# Predictions of a model fitted to DFT for known or invented materials (not first-principles results)

1. MnAu2Sn3 (R-3c): ML-r²SCAN predicted energy band gap 0.00 eV
2. Nb2Sr2O7–Si interface: ML-r2SCAN with hybrid band edges (remark: a learned potential made the glass; this method failed a lab check) conduction-edge offset (Nb2Sr2O7 relative to Si) 0.88 eV
3. YBa2InO5 (Pna21): ML-r²SCAN formation energy per atom -2.85 eV atom⁻¹
4. (001)-oriented Cr3F8In2 surface (#2), from the bulk band edges: ML-r2SCAN+U+rVV10 valence band maximum below the vacuum level 4.61 eV
5. Al7Hf3Zn4 (#12): ML-r²SCAN intraband plasma frequency 3.58 eV
6. scheelite-structured SrMoO4(112)–Al(111) interface: ML-r2SCAN+rVV10 with HSE06 band edges n-type Schottky barrier 0.62 eV
7. amorphous Si50Al37Mo13 oxynitride with 16% N: ML-HSE06 (remark: a learned potential made the glass) predicted band gap (tail states included) 3.66 eV
8. nickel dinitrate (#164): ML-r2SCAN+rVV10 formation energy per atom -0.51 eV atom⁻¹
9. crystalline Zr3WC4 on amorphous Al2O3 with 2 O/nm² between them: ML-r²SCAN (remark: a learned potential made the glass) unrelaxed work of separation 2.94 J/m2
10. ThRh3(111) (Pm-3m) contact to K2PtCl6(110) (Fm-3m), lattice match 3: ML-r2SCAN+rVV10 with HSE06 band edges (remark: this method failed a lab check) n-type Schottky barrier 0.28 eV
11. MnP-structured PtSi(111)–NiAl(110) interface: ML-r2SCAN+rVV10 (remark: this method failed a lab check) work of separation (WoS) 2.68 J/m2
12. glassy NbHfSrON (16.7 at.% Nb, 16 at.% Hf, 5.3 at.% Sr, 27.9 at.% O and 34.1 at.% N): ML-r2SCAN with HSE06's shift (remark: a learned potential made the glass; this method failed a lab check) predicted Tauc gap 2.96 eV